Surrogate-model predictions

film of CdP₂(110) [Pna2₁] on NaNO₃(101̄1) [R3̄c] / ML-estimated r2SCAN+rVV10 / work of separation: 0.56 J m-2
Pbcn FeAl3Si2(001) on I-43m Li3NbO4(100) / ML-estimated r2SCAN+rVV10 (remark: this method failed a lab check: work of separation) / work of separation: 1.32 J m-2
Pm-3m FeCo(110) on Fddd BaAu2P4(001) / ML-estimated r2SCAN+rVV10 (remark: this method failed a lab check: work of separation) / work of separation: 2.96 J m-2
film of VTc(110) [Pm3̄m] on RbHoSe₂(101̄4) [R3̄m] / ML-estimated r2SCAN+rVV10 (remark: this method failed a lab check: work of separation) / work of separation: 1.48 J m-2
film of ScN(100) [Fm3̄m] on WS₂(0001) [P6₃/mmc] / ML-estimated r2SCAN+rVV10 / work of separation: 0.47 J m-2
film of CoSn₂(101) [I4/mcm] on Nb₅N₆(101̄0) [P6₃/mcm] / ML-estimated r2SCAN+rVV10 / work of separation: 2.5 J m-2
Cmcm HfGe2(001) on Fm-3m ScSb(100) / ML-estimated r2SCAN+rVV10 / work of separation: 1.23 J m-2
Pm-3m BaNbO3(100) on Fd-3m ZnRh2O4(100) / ML-estimated r2SCAN+rVV10 (remark: this method failed a lab check: work of separation) / work of separation: 3.79 J m-2
film of YbHg(100) [Pm3̄m] on MgSb₂O₆(001) [P4₂/mnm] / ML-estimated r2SCAN+rVV10 (remark: this method failed a lab check: work of separation) / work of separation: 4.56 J m-2
Pm-3m Cu3Au(110) on Fm-3m PtSn2(110) / ML-estimated r2SCAN+rVV10 / work of separation: 2.22 J m-2
film of Co(110) [Fm3̄m] on CuGaSe₂(110) [I4̄2d] / ML-estimated r2SCAN+rVV10 (remark: this method failed a lab check: work of separation) / work of separation: 1.92 J m-2
film of BaS(100) [Fm3̄m] on Si₂CN₄(100) [Aea2] / ML-estimated r2SCAN+rVV10 / work of separation: 1.07 J m-2